Crystal; Space group; System; Functional; Remark; Result
amorphous Co35B34Y18Fe13; -; -; ML-DFT (r2SCAN); "a learned potential made the glass; the modulus is about 15% above a fully relaxed glass's"; Young's modulus 135 GPa
Gd2Cu2O5; Pbam, #55; -; ML-r2SCAN+U; -; shear modulus 57 GPa
SrAgF4; C2/m; at 300 K; ML-DFT (r2SCAN); -; isotopically pure lattice thermal conductivity 3.20 W/(m K)
FrLiWO4; I-4, #82; temperature: 300; ML-DFT (r2SCAN); -; mean lattice thermal conductivity with one isotope of each element at 300 K by the Boltzmann equation in r2SCAN 0.94 W/(m K)
Ba3O2(O2); I4/mmm, #139; -; ML-hybrid DFT (HSE06); -; electronic permittivity 3.60
non-crystalline Ca4B21C75 (at.%, ρ = 2.812 g/cm³); -; -; ML-DFT (r2SCAN); a learned potential made the glass; static dielectric constant 14.3
K3Ga5Mg; Imma; -; ML-DFT (r2SCAN); -; energy of formation -0.16 eV per atom
Sr2Mg15Ag2; R-3m, #166; -; ML-DFT (r2SCAN); -; estimated band gap 0.00 eV